Machine-learning estimates for materials that may not exist (not calculations):

We ran ML-r2SCAN+rVV10 with HSE06 band edges on R-3m LaCuO2(01-12) on R-3m GaGeTe(0001) and found that its hole barrier from LaCuO₂ into GaGeTe is -0.79 eV.
We ran ML-r2SCAN with hybrid band edges on the a-Zr₀.₉Ti₀.₁O₂/ML tungsten diselenide insulator-semiconductor interface (remark: a learned potential made the glass; this method failed a lab check) and found that its electron tunneling barrier is 0.85 eV.
We ran ML-HSE06 on interstitial copper in Mg₃Cs₄H₁₀ (space group Cmce) (remark: further charges may be stable) and found that its (+/0) donor level above the valence band is 3.22 eV.
When ML molybdenum diselenide on a titanium diselenide electrode is calculated with ML-r2SCAN+rVV10, the unrelaxed work of adhesion is 0.28 J m-2.
When Co₅FeY₇Te₂Se₄ (space group Imm2) is calculated with ML-r²SCAN, the modulus of rigidity (G) is 45.8 GPa.
When indium monotelluride (100) covered by Bi₂Al₄O₉(100) is calculated with ML-r2SCAN+rVV10 (remark: this method failed a lab check), the interfacial work of separation is 0.36 J m-2.
When ML hafnium diselenide on a vanadium ditelluride electrode is calculated with ML-r2SCAN+rVV10 with HSE06 band edges (remark: this method failed a lab check), the n-type Schottky barrier height is 0.27 eV.
We ran ML-r2SCAN+rVV10 with HSE06 band edges on a film of indium phosphide (110) on Ba₂NF(101̄4) and found that its hole barrier from InP into Ba₂NF is -0.09 eV.